Ru on AlGaN2(000-1) | ML-r2SCAN with HSE06 band edges (remark: this method failed a lab check) | hole barrier 2.00 eV
KLaNaO5V in P4/nmm, tetragonal | ML-r2SCAN | estimated least direct gap slope with log volume -0.05 eV
Nb5NiV6 in Immm, orthorhombic | ML-r2SCAN | reflectance (450 nm) 56.3 %
LaMoO6SrTc in P-1, triclinic, T = 300 K | ML-r2SCAN+U | four phonon percent of heat carrying phonons scattering 7.0
Ba9CdPd7Th4 in P1, triclinic | ML-r2SCAN | bulk over shear modulus 2.53
Ca3SmNiGe2Pb6 in P4/mmm | ML-r2SCAN | elastic constant (C13) 35 GPa
Ag3Nb7O19 in P63/m, hexagonal | ML-r2SCAN+rVV10 shifted to the HSE06 gap | onset of direct absorption at 1 per μm 3.21 eV
CoF3 in Im-3, cubic | ML-r2SCAN and HSE06 | reflectance below the gap 0.0627
Ni3Rb2Se4 in P63/mmc, hexagonal | ML-r2SCAN+rVV10 | Debye temperature 187 K
AsHgSb in P3m1, trigonal | ML-r2SCAN | plasmonic quality −ε1/ε2 at 633 nm 0.13
Ag2AsS3 in Cc, monoclinic | ML-r2SCAN | elastic constant (C66) 12.1 GPa
AsO4Rh in P3121, trigonal, Mo substitutional on As (Mo_As) | ML-DD-RSH-CAM (remark: further charges may be stable) | transition level below conduction band (0/-1) 0.84 eV